Neural-network predictions (not calculations)

When amorphous SiO2/HfO2 with an oxide layer of 50% Mg and 50% In, at 10.9×10¹⁴ cations/cm² is calculated with ML-r2SCAN meta-GGA (remark: a learned potential made the glass; this method failed a lab check; the HfO2 is largely crystalline), the threshold shift is -0.264 V.

We ran ML-r2SCAN meta-GGA on an amorphous SiO2/HfO2 gate stack with 3.6×10¹⁴ cations/cm² in its SnO_x dipole layer (remark: a learned potential made the glass; this method failed a lab check; the HfO2 is largely crystalline) and found that its threshold shift is -0.016 V.

We ran ML-r2SCAN meta-GGA on a-SiO2/a-HfO2 (oxide layer: 75% Gd + 25% Mg) (remark: a learned potential made the glass; this method failed a lab check; the HfO2 is largely crystalline) and found that its threshold shift is -0.439 V.

We ran ML-r2SCAN meta-GGA on a-SiO2/a-HfO2 (oxide layer: 50% Cs + 50% Nb) (remark: a learned potential made the glass; this method failed a lab check; the HfO2 is largely crystalline) and found that its threshold shift is -1.214 V.

When a-SiO2/a-HfO2 (oxide layer: 75% Lu + 25% Ta) is calculated with ML-r2SCAN meta-GGA (remark: a learned potential made the glass; this method failed a lab check; the HfO2 is largely crystalline), the threshold shift is -0.140 V.

When amorphous SiO2/HfO2 with an oxide layer of 75% Dy and 25% Sn is calculated with ML-r2SCAN meta-GGA (remark: a learned potential made the glass; this method failed a lab check; the HfO2 is largely crystalline), the threshold shift is -0.311 V.

We ran ML-r2SCAN meta-GGA on amorphous SiO2/HfO2 with an oxide layer of 50% Be and 50% Y, at 10.9×10¹⁴ cations/cm² (remark: a learned potential made the glass; this method failed a lab check; the HfO2 is largely crystalline) and found that its threshold shift is -0.192 V.

We ran ML-r2SCAN meta-GGA on a-SiO2/a-HfO2 (oxide layer: 75% Ge + 25% Pa) (remark: a learned potential made the glass; this method failed a lab check; the HfO2 is largely crystalline) and found that its threshold shift is -0.129 V.